Estimated by a model fitted to DFT

Compound, Functional, Remark, Result
tetragonal Nb₃B₂ (110) on MAX-phase Zr₂InN (0001), ML-r2SCAN+rVV10, -, work per unit area to separate the interface into two free surfaces 4.9 J m-2
tetragonal Y₂BiO₂ (101) on MAX-phase Zr₂InN (0001), ML-r2SCAN+rVV10, -, work per unit area to separate the interface into two free surfaces 2.33 J m-2
hexagonal Sr (101̄0) on fluorite-type DyH₂ (111), ML-r2SCAN+rVV10, -, work per unit area to separate the interface into two free surfaces 0.82 J m-2
cubic ZrO₂ (110) on PbFCl-type NdSF (001), ML-r2SCAN+rVV10, -, work per unit area to separate the interface into two free surfaces 0.78 J m-2
P63/mmc Ti(10-10) on Pm-3m KHgF3(100), ML-r2SCAN+rVV10, this method failed a lab check: work of separation, work per unit area to separate the interface into two free surfaces 5.13 J m-2
orthorhombic Pt₃Ge₂ (100) on monoclinic NdNbO₄ (221̄), ML-r2SCAN+rVV10, this method failed a lab check: work of separation, work per unit area to separate the interface into two free surfaces 1.24 J m-2
tetragonal CuMnAs (001) on cubic BN (100), ML-r2SCAN+rVV10, this method failed a lab check: work of separation, work per unit area to separate the interface into two free surfaces 2.78 J m-2
tetragonal TiGa₃ (112) on tetragonal Ca₂ZnN₂ (001), ML-r2SCAN+rVV10, this method failed a lab check: work of separation, work per unit area to separate the interface into two free surfaces 1.68 J m-2
Re(0001) on HfO2(210) (polar orthorhombic hafnia structure), ML-r2SCAN+rVV10, this method failed a lab check: a work of adhesion's change between two substrates, reversible work per unit area to separate the interface into two free surfaces 1.76 J m-2
scheelite CaWO₄ (112) on orthorhombic Ba₂ZnSb₂ (010), ML-r2SCAN+rVV10, -, work per unit area to separate the interface into two free surfaces 0.75 J m-2
orthorhombic BaAg₂ (011) on tetragonal Mo₃B₂ (100), ML-r2SCAN+rVV10, -, work per unit area to separate the interface into two free surfaces 2.13 J m-2
Fm-3m Rh2P(111) on P-6m2 ZrTe(11-20), ML-r2SCAN+rVV10, -, work per unit area to separate the interface into two free surfaces 2.28 J m-2
R-3m BaSiF6(10-10) on Fm-3m Cs2PtCl6(100), ML-r2SCAN+rVV10, -, work per unit area to separate the interface into two free surfaces 0.36 J m-2
Td-WTe₂ (001) on hexagonal PtSb (101̄1), ML-r2SCAN+rVV10, -, work per unit area to separate the interface into two free surfaces 0.78 J m-2
antifluorite Ir₂P (110) on orthorhombic SrNbO₃ (010), ML-r2SCAN+rVV10, -, work per unit area to separate the interface into two free surfaces 2.36 J m-2
hexagonal Pt₂B (0001) on hexagonal Na₃P (101̄0), ML-r2SCAN+rVV10, this method failed a lab check: work of separation, work per unit area to separate the interface into two free surfaces 1.11 J m-2
I4/mmm TiH2(101) on P63/mmc LiO(10-12), ML-r2SCAN+rVV10, this method failed a lab check: work of separation, work per unit area to separate the interface into two free surfaces 3.46 J m-2
cubic LaTe (100) on rhombohedral BiAlO₃ (112̄0), ML-r2SCAN+rVV10, this method failed a lab check: work of separation, work per unit area to separate the interface into two free surfaces 1.72 J m-2
WC-type ZrTe (101̄1) on TiO₂ (101) [I4₁/amd], ML-r2SCAN+rVV10, this method failed a lab check: work of separation, work per unit area to separate the interface into two free surfaces 2.38 J m-2
Al (001) bonded to Pd₂Si (0001), ML-r2SCAN+rVV10, "this method has passed no lab check, and failed one on pairs that react", reversible work per unit area to separate the interface into two free surfaces 3.1 J m-2
NaCl-type ThGe (100) on cubic BaSnO₃ (110), ML-r2SCAN+rVV10, this method failed a lab check: work of separation, work per unit area to separate the interface into two free surfaces 2.17 J m-2
rutile IrO₂ (110) on cubic ScAl₃ (110), ML-r2SCAN+rVV10, -, work per unit area to separate the interface into two free surfaces 4.04 J m-2
tetragonal AgGaSe₂ (101) on cubic AlSb (110), ML-r2SCAN+rVV10, -, work per unit area to separate the interface into two free surfaces 0.74 J m-2
tetragonal MgH₂ (101) on tetragonal KAgO (110), ML-r2SCAN+rVV10, -, work per unit area to separate the interface into two free surfaces 0.8 J m-2
hexagonal Pr (0001) on rhombohedral AgInO₂ (112̄0), ML-r2SCAN+rVV10, this method failed a lab check: work of separation, work per unit area to separate the interface into two free surfaces 2.82 J m-2
F-43m GaSb(110) on P3121 GeO2(10-11), ML-r2SCAN+rVV10, -, work per unit area to separate the interface into two free surfaces 0.83 J m-2
Pm-3m TiRu(110) on Pm-3m MgPd(111), ML-r2SCAN+rVV10, -, work per unit area to separate the interface into two free surfaces 3.38 J m-2
Pnma Ru2Si(001) on P6322 Ni3N(0001), ML-r2SCAN+rVV10, -, work per unit area to separate the interface into two free surfaces 4.23 J m-2
Fm-3m Ni(110) on I4/mmm Gd2BiO2(101), ML-r2SCAN+rVV10, -, work per unit area to separate the interface into two free surfaces 2.21 J m-2
post-perovskite CaPtO₃ (110) on cubic HfO₂ (110), ML-r2SCAN+rVV10, -, work per unit area to separate the interface into two free surfaces 2.64 J m-2
fcc Cu (111) on orthorhombic Ca₂SnO₄ (010), ML-r2SCAN+rVV10, this method failed a lab check: work of separation, work per unit area to separate the interface into two free surfaces 1.4 J m-2
cubic MgAu (111) on α-W (100), ML-r2SCAN+rVV10, -, work per unit area to separate the interface into two free surfaces 3.27 J m-2